PbIn6Cl8 [R-3]
functional: ML-r2SCAN+rVV10 and r2SCAN
Fröhlich α (holes): 5.8